Task: estimate the ML-r²SCAN+rVV10 result for a (1 0 0)-oriented surface of La₂SbAs (P4₁2₁2, no. 92).
Answer: ionization energy 4.03 eV

Q: What does ML-r²SCAN+rVV10 give for a (0 0 1)-oriented surface of La₄Au₂O₉ (P4̄2₁c, no. 114)?
A: The ionization energy is 4.77 eV.

Task: estimate the ML-r²SCAN+rVV10 result for a (0 1 1̄)-oriented surface of Si₇Mo₂Pt₃O₂₃ (P1̄, no. 2).
Answer: ionization energy 6.33 eV

Task: estimate the ML-DFT-r2SCAN result for a (0 1 0)-oriented surface of TbTiO₃F (P2₁/c, no. 14) (remark: 4f levels left out).
Answer: ionization energy 7.54 eV

Q: What does ML-DFT-r2SCAN give for a (0 1 0)-oriented surface of Sr₂MnSnS₄ (Pc, no. 7)?
A: The ionization energy is 4.50 eV.

Q: What does ML-DFT-r2SCAN give for a (0001)-oriented surface of SrBi₂As₂O₇ (R3̄, no. 148)?
A: The ionization energy is 4.99 eV.

Q: What does ML-r²SCAN+rVV10 give for a (0001)-oriented surface of Sr₂SBr₂ (P3̄m1, no. 164)?
A: The ionization energy is 7.29 eV.

Q: What does ML-DFT-r2SCAN give for a (1 0 0)-oriented surface of Na₂Pb₃I₈ (C2/m, no. 12)?
A: The ionization energy is 6.56 eV.